Surrogate-model predictions

wurtzite GaN, V_Ga vacancy paired with a vacant gallium site by surrogate HSE06 (remark: shallow levels aren't counted) => transition level above valence band (+1/0) 0.5 eV
MgO (space group Fm-3m), migration of interstitial Ag, rock-salt, charge 0 by ML-HSE06 => migration barrier 0.34 eV